crystal  functional  remark  n-type SBH [eV]
film of fcc Al(110) on hexagonal MnTe(0001)  ML-r2SCAN+rVV10 with HSE06 band edges  this method failed a lab check  0.8
film of trigonal PtSe$_2$(0001) on tetragonal InGaAs$_2$(112) [zincblende (110)]  ML-r2SCAN+rVV10 with HSE06 band edges  this method failed a lab check  0.2